Surrogate-model predictions

monoclinic HfO2, one Be atom in place of a host Hf atom next to an extra Cu atom between lattice sites by surrogate HSE06 (remark: shallow levels aren't counted) => location of ε(0/-1) above the valence band edge 3.13 eV
β-Ga2O3, Si substituting for O directly beside Fe substituting for Ga by ML-estimated HSE06 (remark: shallow levels aren't counted) => transition level above valence band (+4/+3) 1.72 eV
alpha-Al2O3 (space group R-3c), Cu_Al-H_i complex by surrogate HSE06 (remark: shallow levels aren't counted) => +1/0 level relative to the VBM 1.08 eV
bulk 2H-WS2, Br on S's site next to interstitial Cu by ML-estimated HSE06 (remark: shallow levels aren't counted) => location of ε(+1/0) above the valence band edge 0.86 eV
germanium, In_Ge-Ni_i pair by estimated HSE06 (remark: shallow levels aren't counted) => 0/-1 level relative to the VBM 0.31 eV
4H-SiC, Se on the Si sublattice and the V_C defect on neighbouring sites by ML-estimated HSE06 (remark: shallow levels aren't counted) => transition level above valence band (+1/0) 1.6 eV
crystalline InGaZnO4, with Ga and Zn ordered in rows, V_Zn vacancy beside rhenium on the indium site by ML-predicted HSE06 (remark: shallow levels aren't counted) => (+2/+1) level measured from the valence band maximum 1.74 eV
wurtzite ZnO, Ag on the Zn sublattice in the first coordination shell of a vacancy on the O sublattice by estimated HSE06 (remark: shallow levels aren't counted) => +1/-1 thermodynamic level (from VBM) 2.01 eV
cubic Sc2O3 (space group Ia-3), Sb-on-Sc substitution paired with N substituting for O at nearest-neighbour distance by ML-predicted HSE06 (remark: shallow levels aren't counted) => transition level above valence band (+3/+1) 1.19 eV
zinc-blende GaAs, Nb on Ga's site next to Te on As's site by estimated HSE06 (remark: shallow levels aren't counted) => +2/+1 level, VBM-referenced 0.2 eV
Si-I, nearest-neighbor pair of Pd in place of one Si atom and Au substituting for Si by ML-estimated HSE06 (remark: shallow levels aren't counted) => transition level above valence band (-1/-2) 1.08 eV
β-Si3N4, C on N's site next to Mg on Si's site by ML-estimated HSE06 (remark: shallow levels aren't counted) => -1/-2 thermodynamic level (from VBM) 2.71 eV
monoclinic ZrO2, interstitial Cr beside Si at a Zr site by surrogate HSE06 (remark: shallow levels aren't counted) => +1/0 ionization level above the VBM 3.85 eV
tetragonal SrTiO3, Zr on the Sr site next to an O vacancy by ML-estimated HSE06 (remark: shallow levels aren't counted) => transition level above valence band (+4/+2) 3.25 eV
wurtzite GaN, Na on Ga's site next to Sr on Ga's site by ML-HSE06 (remark: shallow levels aren't counted) => transition level above valence band (+1/0) 0.42 eV
orthorhombic Si2N2O, Sr_Si substitutional defect next to a single Li interstitial by ML-estimated HSE06 (remark: shallow levels aren't counted) => +2/+1 level, VBM-referenced 0.04 eV
rutile GeO2, La on Ge's site next to Te on O's site by ML-estimated HSE06 (remark: shallow levels aren't counted) => position of the +5/+3 level above the VBM 0.41 eV
bulk 2H-MoS2, 1NN complex of Mo at an interstitial site with one Zn atom in place of a host Mo atom by estimated HSE06 (remark: shallow levels aren't counted) => 0/-1 level, VBM-referenced 0.57 eV
rhombohedral LaAlO3, W_La-Zr_Al pair by ML-HSE06 (remark: shallow levels aren't counted) => 0/-1 level relative to the VBM 4.76 eV
bixbyite In2O3, complex of gallium substituting for indium and an extra, interstitial nitrogen atom by ML-HSE06 (remark: shallow levels aren't counted) => E(+2/+1) − E_VBM 1.43 eV
wurtzite AlN, In on Al's site next to interstitial Cl by ML-estimated HSE06 (remark: shallow levels aren't counted) => 0/-1 charge-state transition energy above the VBM 3.14 eV
HfZrO4 (space group Pc), Zr_i interstitial beside substitutional Y on the Zr sublattice, an ordered alloy by ML-HSE06 (remark: shallow levels aren't counted) => ε(+1/0) referenced to the valence band edge 4.48 eV
alpha-SnO (space group P4/nmm), V_O-Cr_i pair by surrogate HSE06 (remark: shallow levels aren't counted) => transition level above valence band (+2/+1) 0.5 eV
zinc-blende BN, interstitial Fe next to interstitial Fe by ML-predicted HSE06 (remark: shallow levels aren't counted) => +2/+1 charge-state transition energy above the VBM 3.15 eV
cubic diamond (C), 1NN complex of an extra Cl atom between lattice sites with N occupying one C site by estimated HSE06 (remark: shallow levels aren't counted) => ε(+2/+1) referenced to the valence band edge 0.64 eV
zinc-blende ZnS, C_S-H_i complex by surrogate HSE06 (remark: shallow levels aren't counted) => thermodynamic charge transition level (+1/0) from the valence band 0.4 eV
hexagonal La2O3, first-neighbour pair formed by N on the O sublattice and interstitial Co by ML-estimated HSE06 (remark: shallow levels aren't counted) => position of the -1/-2 level above the VBM 4.82 eV
Cu2O (space group Pn-3m), Si_Cu-Ti_Cu pair by surrogate HSE06 (remark: shallow levels aren't counted) => thermodynamic +1/0 level above the valence band 1.22 eV
zircon, ZrSiO4, Zr on O's site next to interstitial O by surrogate HSE06 (remark: shallow levels aren't counted) => -2/-4 ionization level above the VBM 6.35 eV
anatase TiO2 (space group I41/amd), extra Cr atom between lattice sites next to Cu occupying one Ti site by estimated HSE06 (remark: shallow levels aren't counted) => transition level above valence band (+4/+3) 0.74 eV
α-quartz SiO2, 1NN complex of the F interstitial with a single Be interstitial by ML-estimated HSE06 (remark: shallow levels aren't counted) => thermodynamic +1/-1 level above the valence band 6.21 eV
zinc-blende ZnSe, Ga-on-Se substitution and As substituting for Se side by side by ML-predicted HSE06 (remark: shallow levels aren't counted) => 0/-1 ionization level above the VBM 1.1 eV